Estimated by a model fitted to DFT

crystal  system  theory  energy gain upon Al_C(-1) + O_i(-2) → Al_C–O_i(-3) [eV]
cubic diamond (C)  complex of substitutional aluminum on the carbon sublattice and an extra, interstitial oxygen atom  ML-estimated HSE06  0.01